# Predictions of a model fitted to DFT for known or invented materials (not simulated directly)

* SrAgAlF$_6$ (space group #163): ML-HSE06 estimated band gap 5.0 eV
* MnGe2O4 (space group Imma): ML-r²SCAN+U estimated band gap 1.1 eV
* Li3CeU2Se6 (space group C2/m): ML-r2SCAN shear modulus 27 GPa
* amorphous Hf87Ta13 oxynitride with 50% N: ML-r²SCAN+rVV10 (remark: a learned potential made the glass) formation energy -2.6 eV/atom